Machine-learned estimates follow: all values approximate what the named method would give, and none is a calculation or measurement. Some random noise has been added.

The table lists the ML-estimated HSE06 neutral-pair binding energy (positive when the pair is more stable than its separate neutral parts) for a vacancy left by a missing O atom paired with Nb at an interstitial site at nearest-neighbour distance in rutile SnO2 as 1.2 eV.
Within ML-estimated r2SCAN, the interface segregation energy (referenced to the dopant inside the semiconductor, negative if the best interface site attracts it) for Al at an interstitial site located at the Si(001)/HfGe2 boundary (remark: an idealized interface) comes to -1.8 eV.
With the ML-estimated r2SCAN+rVV10 functional, the separation energy per unit area (after relaxation, impurity kept on the side that minimizes the energy) for Bi(0001)/N-ended TaN(10-12) (tungsten carbide structure) with 13.6 atoms/nm² of B between film and substrate (remark: this method has passed no lab check, and failed one on pairs that react) works out to 0.41 J/m².
Next is interstitial Ti immediately neighbouring substitutional Y on the La site in rhombohedral LaAlO3, where ML-estimated HSE06 puts the complex binding energy (sum of the two neutral formation energies minus that of the neutral pair) at about 2.29 eV.
For a single Sn atom replacing Si at the interface of Si(001) with an overlayer of Ni2In3 (relaxed from COD 1538148) (remark: an idealized interface), the interfacial segregation energy at the ML-estimated r2SCAN level of theory is -0.5 eV.
[ML-estimated HSE06] The pair stabilization energy (energy saved by combining two neutral defects into a neutral complex) for the nearest-neighbour configuration of the Pt_Si substitutional defect and a single Nb interstitial in Si (Fd-3m) is 1.9 eV.
For a system consisting of an extra S atom between lattice sites directly beside substitutional Cd on the Si site in silicon, the ML-estimated HSE06 pairing energy (isolated neutral defects minus neutral pair, positive if bound) is 1.36 eV.
The ML-estimated r2SCAN value of the interface segregation energy (referenced to the dopant inside the semiconductor, negative if the best interface site attracts it) for the LaIr2/Ge(001) interface with N on a host lattice site (remark: an idealized interface) is -2.4 eV.
Next is one Se atom in place of a host Si atom directly beside Br on the Si sublattice in silicon, where ML-estimated HSE06 puts the complex binding energy (sum of the two neutral formation energies minus that of the neutral pair) at 2.20 eV.
Within the ML-estimated HSE06 approximation, the pair binding strength (energy by which the neutral pair lies below its separate neutral constituents) for the first-neighbour pair formed by an extra Cr atom between lattice sites and a substitutional Pd atom in germanium takes the value about 2.0 eV.
